# Learned estimates of DFT results

Task: estimate the ML-r2SCAN+rVV10 result for WSi2(001) covered by Pb(111) (remark: this method failed a lab check).
Answer: ideal work of separation (W_sep) 1.46 J m⁻²

Task: estimate the ML-r2SCAN+U result for TiPbRbCl6 [P1, no. 1].
Answer: valence-band hole effective mass 10.7 m_0